Formula; Symmetry; Functional; Unscreened plasma frequency [eV]
Ag2Y2Zn15; R-3m; ML-DFT (r2SCAN); 4.35